Rough figures, taken from calculations and perturbed at random

Crystal & Symmetry & System & Theory & (0/-2) charge transition level above the VBM [eV] \\
\hline
HfO2 & Pca21 & Sc on Hf's site next to interstitial H & approximate HSE06 & 4.04 \\